Within ML-r2SCAN+rVV10, monoclinic CaCs2S4Th (P2/m, #10) is found to have an electron effective mass of 0.65 m_e. Within ML-r2SCAN and r2SCAN+rVV10, orthorhombic Ga2O11Si4 (Pbam, #55) is found to have an electronic permittivity of 2.57. Within ML-HSE06 + SOC, In0.1875Al0.125Ga0.6875As0.4375P0.5625/Ge on AlAs0.8125P0.1875(001) (remark: this method failed a lab check) is found to have a hole barrier from the first layer into the second of -0.90 eV. Within ML-HSE06 hybrid DFT, the Si_P defect in cubic Al3GaP4 (P-43m, #215) (remark: further charges may be stable) is found to have a transition level above valence band (0/-1) of 0.58 eV. monoclinic S2Se2SiSr2 (P21/m, #11) was studied in ML-HSE06 hybrid DFT, where its electronic permittivity equals 4.76. Within ML-r2SCAN with HSE06 band edges, the V_O defect in monoclinic O7Sc2Zr2 (C2/m, #12) (under the most favorable growth conditions for the defect) (remark: further charges may be stable) is found to have a formation energy with Fermi level in mid gap of -0.64 eV. In0.75Al0.25As0.75P0.25/MgSe0.8125Te0.1875 on GaSb(001) was studied in ML-HSE06 + SOC (remark: this method failed a lab check), where its hole barrier from the first layer into the second equals 1.17 eV. Within ML-r2SCAN+rVV10, monoclinic As2Cu3Sr (C2/m, #12) is found to have a formation energy of -0.49 eV/atom. a Cd3Ru/SiO2 gate stack was studied in ML-r2SCAN meta-GGA (remark: a learned potential made the glass; this method failed a lab check), where its effective work function equals 3.74 eV. Within ML-r2SCAN+U, monoclinic Cu2O11V4 (C2/c, #15) is found to have a predicted band gap of 0.60 eV. Within an ML model of a dielectric-dependent hybrid + SOC, the β-AlGaO3/β-Ga2O3 interface, coherently strained to (010)-oriented β-Al0.25In0.25Ga1.5O3 (remark: this method failed a lab check) is found to have a hole barrier from the first layer into the second of -0.01 eV. monoclinic C15FeSi16 (Cm, #8) was studied in ML-r2SCAN meta-GGA, where its bulk modulus equals 214 GPa.